Estimates, from a fitted model

# ML-estimated ionization potential [eV]; ML-estimated Young's modulus [GPa]; ML-estimated energy gap [electron volts]; ML-estimated bulk modulus B [GPa]
Rb2NaIrC6N6: 8.2 23.6 6.14 20.9
S3 Si2: 6.6 32.8 3.23 19.1
Ni1 O1 Se5: 6.0 43.6 1.44 26.4
Zn0.32Sn1.68N2: 5.5 169 1.53 119
Br7 Zn3: 8.2 20.0 5.01 14.2
Br5 Ga1 O14: 8.5 38.3 4.34 24.6
Ag1 H1: 5.4 52 2.02 55
Rb1 Se1 (R-3m): 3.5 19.0 1.87 16.0